Calculated results with some random noise added

Crystal; Symmetry; System; Theory; Remark; Result
diamond-cubic Ge; -; vacant Ge site adjacent to one H atom in an interstitial position; approximate HSE06; -; binding energy evaluated at the conduction band's bottom 1.77 eV
bulk hexagonal BN; -; B_N-V_N pair; approximate HSE06; -; binding energy when E_F lies at mid-gap 1.22 eV
CuAu-I ordered InGaAs2; P-4m2; Si_Ga-V_As pair, an ordered alloy; approximate HSE06; -; binding energy (positive if they attract) (between neutral defects) 0.28 eV
α-Al2O3; R-3c; C_O-C_O complex; approximate HSE06; "C_O–C_O(+4) may not be converged; the host may rearrange around C_O–C_O(+4); a level of C_O–C_O may be missing"; binding energy of the +4 complex 2.89 eV
diamond cubic Si; Fd-3m; Se on the Si sublattice paired with Se substituting for Si at nearest-neighbour distance; approximate HSE06; -; Fermi-level-dependent binding energy at mid-gap 1.78 eV
low quartz (SiO2); -; N on the O sublattice and an interstitial Na atom side by side; approximate HSE06; -; binding energy of the neutral pair 5.08 eV
zinc-blende GaAs; F-43m; Se_As-V_As complex; approximate HSE06; "Se_As–v_As(-2) can rearrange into a lower defect; Se_As–v_As can rearrange into a lower defect; v_As can rearrange into a lower defect"; binding energy of the pair in charge state -2 0.8 eV
monoclinic ZrO2; -; niobium in place of one zirconium atom paired with a strontium atom occupying a zirconium site; approximate HSE06; -; binding energy (positive if they attract) (Nb_Zr(-1) + Sr_Zr(-2) → Nb_Zr–Sr_Zr(-3)) -0.56 eV
zircon-type HfSiO4; -; nearest-neighbour configuration of substitutional Ti on the Hf site and the Si_Hf substitutional defect; approximate HSE06; -; association energy for Si_Hf(+1) + Ti_Hf(0) → Si_Hf–Ti_Hf(+1) -0.05 eV
2H-MoS2; P63/mmc; one H atom in an interstitial position as a nearest neighbour of the W_Mo substitutional defect; approximate HSE06; -; binding energy (positive if they attract) (between neutral defects) -0.08 eV
β-Ga2O3; -; complex of aluminum replacing a gallium atom and a Be_Ga substitution; approximate HSE06; -; binding energy, neutral complex from neutral partners -0.02 eV
wurtzite AlN; -; Be_Al-Mg_Al pair; approximate HSE06; -; stabilization energy of the pair in Be_Al(0) + Mg_Al(-1) → Be_Al–Mg_Al(-1) 0.12 eV
SiGe, ordered as zinc blende (the real alloy is random); -; H interstitial paired with the P-on-Si substitution at nearest-neighbour distance; approximate HSE06; P_Si(+1) can rearrange into a lower defect; binding energy evaluated at the conduction band's bottom 0.26 eV
bixbyite In2O3; Ia-3; interstitial F and a single Mg atom replacing In side by side; approximate HSE06; "Mg_In–F_i can rearrange into a lower defect; F_i can rearrange into a lower defect"; complex binding energy for total charge -1 0.42 eV
zinc-blende GaP; F-43m; Si occupying one Ga site directly beside a vacant P site; approximate HSE06; "Si_Ga–v_P can rearrange into a lower defect; v_P can rearrange into a lower defect"; energy lowering upon pairing, Si_Ga(+1) + v_P(-2) → Si_Ga–v_P(-1) 0.72 eV
HfZrO4; Pc; nearest-neighbour pair of C at a site normally held by O and substitutional Al on the Zr site, an ordered alloy; approximate HSE06; -; complex binding energy, Al_Zr(-1) + C_O(+1) → Al_Zr–C_O(0) 1.13 eV